Values estimated by a neural network for known or invented materials (not calculations)

We ran ML-HSE06 on a BaNi2P2O8(01-15) slab in #148 (from the bulk band edges) and found that its ionization energy is 8.43 eV. We ran ML-r2SCAN+rVV10 with HSE06 band edges on an Os(0001)/PbF2(111) stack and found that its n-type SBH is 2.59 eV. We ran ML-r2SCAN on TbNbON2 in #26 and found that its effective hole mass is 1.29 m0. We ran ML-r2SCAN+rVV10 on LaNbO4(010) covered by FeSe2(101) (remark: this method failed a lab check) and found that its ideal work of separation is 0.56 J m⁻². When Sc2Ge2O7 in #227 is calculated with ML-r2SCAN, averaged at 300 K, over all directions, the mean hole effective mass m_h* is 2.19 m0. When the (0001) surface of CoPO3 in R-3 (from the bulk band edges) is calculated with ML-r2SCAN+U, the ionization energy is 6.08 eV. When a substitutional Ga impurity at the Ge site in Ge2SeS in #26 (in the growth that favours it most) is calculated with ML-r2SCAN+rVV10 with HSE06 band edges (remark: further charges may be stable), the defect formation energy with E_F halfway between the VBM and CBM is 0.94 eV. When MgBeHf2P4 in I-4 is calculated with ML-HSE06+D3, the formation enthalpy is -0.72 eV per atom. We ran ML-r2SCAN+rVV10 with HSE06 band edges on a Sn(100)/BaWO4(001) stack and found that its n-type SBH is 2.15 eV. We ran ML-r2SCAN+rVV10 on Mg(HSeO3)2·4H2O in C2/c (remark: without LO-TO splitting) and found that its highest phonon wavenumber at q = 0 (without LO–TO splitting) is 3603 1/cm. We ran ML-r2SCAN on PbZr(BO3)2 in #167 and found that its effective hole mass is 1.57 m0. We ran ML-HSE06 on a learned potential's paths on Na hopping between interstitial positions in NaInO2 in #166 (ion charge: 1, path: the easiest) and found that its migration barrier is 0.31 eV. When LiBr(100) covered by BaF2(111) is calculated with ML-r2SCAN+rVV10 (remark: this method failed a lab check), the ideal work of separation is 0.45 J m⁻². We ran ML-PBEsol on the (100) surface of Zr2FePd in Fm-3m and found that its electron work function is 4.09 eV. When Y6Mn9Si5C in #115 is calculated with ML-r2SCAN, the bulk modulus B is 81 GPa. When a Ti(11-20) contact to monolayer InSe is calculated with ML-r2SCAN+rVV10, the W_ad (unrelaxed) is 5.72 J m⁻².